Surrogate-model predictions for known or invented materials

ML-r²SCAN run on tetragonal Sc4WRu5 (space group P4/m) finished: shear elastic modulus = 86 GPa
ML-r2SCAN with HSE06 band edges run on interface between LaPt5 and GaN(10-10) (remark: this method failed a lab check) finished: n-type Schottky barrier = 1.53 eV
ML-r2SCAN with HSE06's shift run on amorphous Zr42Ba40Hf18 oxide (remark: a learned potential made the glass; this method failed a lab check) finished: estimated Tauc gap energy ET = 5.23 eV
ML-r2SCAN with HSE06 band edges run on monoclinic Ba(N3)2 (space group P2_1/m), C-on-N substitution (remark: further charges may be stable) finished: transition level ε(0/−1) measured from the VBM = 1.80 eV
ML-r²SCAN run on Fe3Si/a-Al2O3 stack, with 7 O/nm² at the interface (remark: a learned potential made the glass; this method failed a lab check) finished: EWF = 5.23 eV
ML-r2SCAN+rVV10 run on glassy SiO2–K2O–Na2O (63 mol% SiO2, 21.9 mol% K2O, 15.1 mol% Na2O) (remark: a learned potential made the glass) finished: formation energy E_f = -2.67 eV/atom
ML-r2SCAN+rVV10 run on rhombohedral K3GaP2 (space group R-3) finished: enthalpy of formation = -0.55 eV/atom
ML-r2SCAN+rVV10 run on tetragonal Ba2Ca2N2S (space group I4/mmm) finished: shear elastic modulus = 31.2 GPa
ML-DD-RSH-CAM run on BaY2Si2O7F2 (space group P-1), Er on Y's site (remark: further charges may be stable; 4f levels left out) finished: transition level ε(0/−1) measured from the VBM = 7.70 eV
ML-r2SCAN+rVV10 run on a-Mo61Ni39 (at.%, 1.830 g/cc) (remark: a learned potential made the glass) finished: formation energy E_f = 0.32 eV/atom
ML-r2SCAN+rVV10 run on monoclinic C15H14BrN (space group Cc) finished: estimated electronic band gap = 3.34 eV
ML-r2SCAN+rVV10 run on rhombohedral CsZr4N5 (space group R-3m) finished: estimated electronic band gap = 0.00 eV